Machine-learning estimates, not calculations

With ML-r²SCAN+rVV10, we obtain for the ScSi(111)/cubic GaN(110) interface (remark: this method failed a lab check: work of separation) a work of separation of 2.7 J/m².
Calculations on the NbGe2(0001)/TbZn(111) interface with ML-r²SCAN+rVV10 yield a work of separation of 3.05 J/m².